# A fitted model's guesses for real and hypothetical materials

With ML-r2SCAN meta-GGA, we obtain for YCu8Ag3 (R3m) a plasma frequency of 4.3 eV. With ML-r2SCAN meta-GGA, we obtain for Li2Pd(SeO4)2 (P-1) (remark: without LO-TO splitting) a highest phonon wavenumber at q = 0 (without LO–TO splitting) of 937 cm-1. With ML-r2SCAN meta-GGA, we obtain for monoclinic Ca₈Mn₈GeO₄(SbO₄)₇F₈(100) surface (No. 5) a surface energy σ of 0.9 J/m². With ML-r2SCAN meta-GGA, we obtain for orthorhombic Zn₂GaSbN₄ (No. 31) a valence-band hole effective mass of 1.1 m_0. With ML-r2SCAN meta-GGA, we obtain for the (11-1) surface of K2Ca4P2HI5 (P-1) an E_vac − E_VBM of 4.4 eV. Calculations on Ta3B4 on InGaP2(001) with ML-r2SCAN with HSE06 band edges (remark: this method failed a lab check) yield an n-type Schottky barrier height of 0.8 eV. Calculations on AlₓGa₁₋ₓN (x = 0.625)/InₓAl₁₋ₓN (x = 0.125), pseudomorphic on Al₀.₅Ga₀.₅N(101̄0) with ML-HSE06+SOC (remark: this method failed a lab check) yield a VBM of the first layer relative to the second layer of 0.0 eV. Calculations on Bi3TaS7 (P21) with ML-HSE06 hybrid DFT yield a predicted band gap of 1.5 eV. Calculations on Be3As4Se (P-4m2) (at 300 K) with ML-r2SCAN+rVV10 yield an isotopically pure κ_ph of 75 W/mK. With ML-r2SCAN meta-GGA, we obtain for monoclinic K₃Ba₂PaSe₆ (No. 12) (temperature: 300) an average LTC at 300 K excluding isotope scattering, from r2SCAN Boltzmann transport calculations of 1.7 W/mK. Calculations on In0.375Al0.1875Ga0.4375As/In0.3125Al0.375Ga0.3125As0.6875Sb0.3125 on GaAs(110) with ML-HSE06+SOC (remark: this method failed a lab check) yield a VBM of the first layer relative to the second layer of -0.4 eV. Calculations on Pn-3m Cu2O(111) on R-3m GeSb2Te4(0001) with ML-r2SCAN+rVV10 with HSE06 band edges yield a VBM of the film relative to the substrate of -0.5 eV. With ML-r2SCAN+rVV10, we obtain for cubic NiAl(110) grown on SiO₂(101) (P4₃2₁2) (remark: this method failed a lab check) a work per unit area to separate the interface into two free surfaces of 2.0 J/m². With ML-r2SCAN+rVV10, we obtain for Cs2CuSbSe4 (Fddd) a valence-band hole effective mass of 2.6 m_0. Calculations on the (132) surface of Mg5RhPd5Zn (Imm2) with ML-RPBE yield a ΔE_H (RPBE) of -0.5 eV. With ML-r2SCAN, quasi-harmonic to first order, we obtain for tetragonal Li₃W₃Mo₄B₂₀ (No. 82) a mean linear thermal expansion coefficient at 300 K from r2SCAN of 6 ×10⁻⁶ K⁻¹. With an ML model of the study of a defect (r2SCAN, against HSE06's band edges, with one trapped carrier's self-interaction removed), we obtain for Zn vacancy in MgZnAlSi2N5 (P21) (remark: further charges may be stable) a defect formation energy at mid-gap under the most favorable growth conditions of 3.4 eV. Calculations on monoclinic K₃PO₄·7H₂O (No. 4) with ML-r2SCAN meta-GGA yield a bulk modulus B of 29 GPa. Calculations on monoclinic Rb₃NpO₂Cl₄(201̄) surface (No. 15) (from the bulk band edges) with ML-r2SCAN+rVV10 yield an E_vac − E_VBM of 4.6 eV. Calculations on cubic Ba₂GaNbO₆(210) surface (No. 225) with ML-r2SCAN meta-GGA yield a surface energy σ of 1.2 J/m². Calculations on a neutral N vacancy in rhombohedral MnScZrN₃ (No. 160) (N-rich regime) with ML-r2SCAN meta-GGA yield an energy of formation of 2.6 eV. Calculations on O on S's site in Na3TaSeS3 (R3m) with ML-HSE06 hybrid DFT (remark: further charges may be stable) yield a charge-state transition level (0/−1) referenced to the VBM of 3.9 eV. Calculations on the (310) surface of Lu2CdO4 (C2/m) (from the bulk band edges) with ML-r2SCAN meta-GGA yield an E_vac − E_VBM of 5.7 eV. With ML-r2SCAN meta-GGA, we obtain for amorphous Al50Si43La7 oxynitride with 12% N (remark: a learned potential made the glass) a predicted bandgap with tail states of 3.6 eV. Calculations on trigonal Co₅Al₄P₂ (No. 164) with ML-r2SCAN meta-GGA yield a plasma frequency of 3.6 eV. Calculations on the (0001) surface of BaPdGaSn (R3m) with ML-r2SCAN meta-GGA yield a work function φ of 1.7 eV. Calculations on hexagonal V₂AlC(101̄0) on zinc-blende AlSb(110), fit 2 with ML-r2SCAN+rVV10 with HSE06 band edges (remark: this method failed a lab check) yield an n-type Schottky barrier height of 0.9 eV. With ML-r2SCAN+rVV10, we obtain for triclinic C₁₉H₁₃N₃ (No. 2) a valence-band hole effective mass of 6 m_0. With ML-r2SCAN+rVV10, we obtain for the K(110)–BeO(101̄0) (wurtzite type) interface (remark: this method failed a lab check) a reversible work per unit area to separate the interface into two free surfaces of 0.2 J/m². With ML-r2SCAN meta-GGA, we obtain for Al and Mn on each other's sites in Ni2MnAl (Fm-3m) (charge: 0) a close anti-site pair energy of 0.4 eV. Calculations on the (11-23) surface of MgInSi2AgAu (R3m) with ML-BEEF-vdW, on RPBE's structures yield an E_ads of CO (BEEF-vdW) of -0.4 eV. With ML-r2SCAN+rVV10, we obtain for monoclinic Ti₅H₁₀CuO₆ (No. 4) a formation energy from the elements of -1.5 eV/atom.